## Mg2Ni3Hf in R3m
ML-r²SCAN results
cohesive energy of the solid: 4.23 eV per atom

## HfTi3N2 in C2/m
ML-r²SCAN results
cohesive energy of the solid: 6.39 eV per atom

## Mn7N in I4/mmm
ML-r²SCAN results
cohesive energy of the solid: 3.66 eV per atom

## Sn6CaSr2Ba9 in Pmc21
ML-r²SCAN results
cohesive energy of the solid: 3.14 eV per atom

## TiPd2Al8 in Immm
ML-r²SCAN results
cohesive energy of the solid: 4.25 eV per atom

## Mg2ZrLu in Pmn21
ML-r²SCAN results
cohesive energy of the solid: 3.37 eV per atom

## Zr3ScTe4 in P-3m1
ML-r²SCAN+rVV10 results
cohesive energy of the solid: 5.12 eV per atom

## Ni2Mg5Y4 in P2/m
ML-r²SCAN results
cohesive energy of the solid: 3.29 eV per atom

## Sc5La3 in Cmmm
ML-r²SCAN results
cohesive energy of the solid: 3.88 eV per atom

## Zr2Ni14Si3 in R-3m
ML-r²SCAN results
cohesive energy of the solid: 5.24 eV per atom

## Nb5Mg6SrBa2NO20 in P-1
ML-r²SCAN results
cohesive energy of the solid: 6.13 eV per atom

## BiHf2La6 in Immm
ML-r²SCAN results
cohesive energy of the solid: 4.47 eV per atom

## Ti2PTe in R3m
ML-r²SCAN results
cohesive energy of the solid: 4.81 eV per atom

## Ta7C2 in C2/m
ML-r²SCAN results
cohesive energy of the solid: 7.95 eV per atom

## CoInLa2Sr in P4/mmm
ML-r²SCAN results
cohesive energy of the solid: 3.55 eV per atom

## Cu2As3PSe3O9 in P1
ML-r²SCAN results
cohesive energy of the solid: 4.10 eV per atom

## In6Al6Li5As3 in P-3c1
ML-r²SCAN results
cohesive energy of the solid: 2.93 eV per atom

## Na2TiO6H6 in R-3
ML-r²SCAN results
cohesive energy of the solid: 4.20 eV per atom

## Ag3Sr2Se4Ge in P-4m2
ML-r²SCAN results
cohesive energy of the solid: 3.51 eV per atom

## Zr2Fe3Bi2 in R3m
ML-r²SCAN results
cohesive energy of the solid: 4.26 eV per atom

## RhNi2In2 in P4/mbm
ML-r²SCAN results
cohesive energy of the solid: 3.98 eV per atom

## In4Cd2MnAs2 in Immm
ML-r²SCAN results
cohesive energy of the solid: 2.42 eV per atom

## Zn5CN2 in P3m1
ML-r²SCAN+rVV10 results
cohesive energy of the solid: 3.15 eV per atom

## AgRh2Sc6 in Immm
ML-r²SCAN results
cohesive energy of the solid: 4.73 eV per atom